{"compound": "honeycomb Na₂IrO₃", "method": "ML-HSE06", "predicted bandgap energy [eV]": 1.2}
{"compound": "Mg₃Ag₄WS₃O₁₇", "space_group": "C2/m, No. 12", "method": "ML-G0W0 with spin-orbit coupling", "predicted bandgap energy [eV]": 4.7}
{"compound": "Mg₃₁AlAsTe₃₁", "space_group": "R3m, No. 160", "method": "ML-HSEsol", "predicted bandgap energy [eV]": 2.5}
{"compound": "HgGa4As4S", "space_group": "Cmme", "method": "ML-HSE06", "predicted bandgap energy [eV]": 1.1}
{"compound": "ordered LiAg₃Sn₄Se₁.₅S₄.₅", "space_group": "P2₁, No. 4", "method": "ML-HSE06", "predicted bandgap energy [eV]": 1.5}
{"compound": "TiTeSe4", "space_group": "C2/m", "method": "ML-HSE06", "predicted bandgap energy [eV]": 0.5}
{"compound": "Bi4Ge3O12", "space_group": "C2/c", "method": "ML-HSE06", "predicted bandgap energy [eV]": 4.7}
{"compound": "BaCa₂Si₂", "space_group": "P2₁/m, No. 11", "method": "ML-HSE06", "predicted bandgap energy [eV]": 0.0}
{"compound": "LaCaMg₂Ge₂", "space_group": "P3̄m1, No. 164", "method": "ML-HSE06", "predicted bandgap energy [eV]": 0.0}
{"compound": "TaTi₆V₉Se₃O₂₆", "space_group": "P3m1, No. 156", "method": "ML-HSE06", "predicted bandgap energy [eV]": 1.5}
{"compound": "La2V2NiSbS11", "space_group": "P21", "method": "ML-HSE06", "predicted bandgap energy [eV]": 1.3}
{"compound": "Al4Si3", "space_group": "I-43d", "method": "ML-HSE06", "predicted bandgap energy [eV]": 0.0}
{"compound": "CsY(SO4)2", "space_group": "P-3", "method": "ML-HSE06", "predicted bandgap energy [eV]": 7.6}
{"compound": "Rb₂NaScBi₂", "space_group": "Ibam, No. 72", "method": "ML-HSE06", "predicted bandgap energy [eV]": 1.5}
{"compound": "ScAgSe₂", "space_group": "P3m1, No. 156", "method": "ML-HSE06", "predicted bandgap energy [eV]": 2.0}
{"compound": "BaLa₂Ga₄GeTe₅Se₄", "space_group": "Pm, No. 6", "method": "ML-QSGW", "predicted bandgap energy [eV]": 1.9}
{"compound": "Ra₃HfZr₂P₆O₂₄", "space_group": "P4̄m2, No. 115", "method": "ML-DD-r²SCANH with spin-orbit coupling", "predicted bandgap energy [eV]": 8.1}
{"compound": "YbSbO₃", "space_group": "R3̄, No. 148", "method": "ML-HSE06", "predicted bandgap energy [eV]": 2.9}
{"compound": "Ba₂Ta₃MoAuO₁₄", "space_group": "P6̄2m, No. 189", "method": "ML-HSE06", "predicted bandgap energy [eV]": 3.0}
{"compound": "Cs₃AgW₂O₈", "space_group": "Pc, No. 7", "method": "ML-HSE06+D3", "predicted bandgap energy [eV]": 5.1}
{"compound": "TlInO₂", "space_group": "C2, No. 5", "method": "ML-DD-RSH-CAM with spin-orbit coupling", "predicted bandgap energy [eV]": 2.7}
{"compound": "YTiNbO6", "space_group": "P-31c", "method": "ML-HSE06", "predicted bandgap energy [eV]": 4.9}
{"compound": "SrCoP₄O₁₂", "space_group": "C2/c, No. 15", "method": "ML-HSE06", "predicted bandgap energy [eV]": 5.1}
{"compound": "Sm₂AlGaSe", "space_group": "P4mm, No. 99", "method": "ML-HSE06", "remark": "4f levels left out", "predicted bandgap energy [eV]": 0.0}
{"compound": "K₃Y₃HfS₈", "space_group": "R3̄m, No. 166", "method": "ML-HSE06", "predicted bandgap energy [eV]": 3.0}
{"compound": "MgMn₅O₆", "space_group": "P2₁, No. 4", "method": "an ML model of an optimally tuned hybrid with spin-orbit coupling", "predicted bandgap energy [eV]": 3.0}
{"compound": "Sr₂BaBi₂Cu₂O₈", "space_group": "Ccc2, No. 37", "method": "ML-HSE06", "predicted bandgap energy [eV]": 2.1}
{"compound": "Sc₂TaVSb₄Ir₄", "space_group": "P2₁/c, No. 14", "method": "ML-HSE06", "predicted bandgap energy [eV]": 0.9}
{"compound": "BaSr₂Co₂ThO₈", "space_group": "P4/mmm, No. 123", "method": "ML-HSE06", "predicted bandgap energy [eV]": 1.7}
{"compound": "NaTlCl₂", "space_group": "R3̄m, No. 166", "method": "ML-HSE06", "predicted bandgap energy [eV]": 3.8}
{"compound": "Sc₃SnPt₂", "space_group": "C2/m, No. 12", "method": "ML-HSE06", "predicted bandgap energy [eV]": 0.0}
{"compound": "Ba4PdAg", "space_group": "C2/c", "method": "ML-HSE06", "predicted bandgap energy [eV]": 0.0}